Compound, Theory, Remark, Schottky barrier height for electrons [eV]
Fm-3m ScAs(100) on P4/nmm BaHfN2(001), ML-r2SCAN+rVV10 with HSE06 band edges, this method failed a lab check, 1.1